Formula; Space group; Case; Theory; Remark; Result
largely disordered N3Ca/amorphous HfSiO4; -; -; ML-DFT-r2SCAN; a learned potential made the glass; unrelaxed work of separation 1.9 J/m2
CH6Cl6O; P21/c; -; ML-r2SCAN+rVV10; -; hole effective mass mh* 9 m₀
In2AsP channel with an amorphous Ga0.6Sc0.4O1.5 dielectric; -; -; ML-r2SCAN with hybrid band edges; "a learned potential made the glass; this method failed a lab check"; conduction band discontinuity (Ga0.6Sc0.4O1.5 relative to In2AsP) 1.8 eV
trigonal CdGeMoO6(02-21) surface; P3; -; ML-DFT-r2SCAN; -; valence band maximum below the vacuum level 7.7 eV
orthorhombic LaNiAl; Pnma; interchange of one Ni atom and one Al atom, charge: 0; ML-DFT-r2SCAN; -; site-exchange energy for two neighboring atoms 1.2 eV
interface between Al(001) and SrO(001) (rock salt structure); -; -; ML-r2SCAN+rVV10 with HSE06 band edges; -; electron Schottky barrier 1.4 eV
Mg2HgZnSe4; I-42m; (102) surface, from the bulk band edges; ML-DFT-HSE06; -; valence band maximum below the vacuum level 6.5 eV
orthorhombic TaO(BO3); Imma; -; ML-DFT-r2SCAN; -; hole effective mass mh* 2.1 m₀